Estimates, from a fitted model

For each compound: ML-estimated lowest direct gap [electron-volts]; ML-estimated Young's modulus [GPa]; ML-estimated static dielectric constant; ML-estimated melting point T_m [K]; ML-estimated volume modulus [GPa]
Co4O3: 1.77 142 11.5 1600 172
IrNCl: 1.83 98 8.7 1100 62
PdAg4Se4: 0.67 33.2 17.7 870 49.7
AgAl3K2Se6: 3.25 32.2 8.4 1100 26.4
Sr3Ag2Sn2Se8: 1.81 49.9 17.0 1200 42.3
Cs2AgBiBr5.42I0.58: 2.50 22.8 12.9 820 22.5
Sn2Pd3Au2S8: 1.37 47.5 15.7 1000 48.1
MgErCuSe3 [Pnma]: 2.13 71 14.9 1400 56
OCrH12Si6SN3: 3.18 30.1 5.5 590 18.7
BaTi0.97Zr0.03O3: 3.55 189 267 1900 122
GaClO: 5.70 53 6.7 1000 31.6
Ga2Co2WO8: 2.76 174 15.5 1600 166
ScCuSe2: 1.60 81 18.1 1500 64
RhSeI: 1.06 50 11.9 1100 33.4
Ce2Si3O9: 3.36 133 9.1 1800 97
NiH2C3SFe: 1.71 60 9.2 780 44.1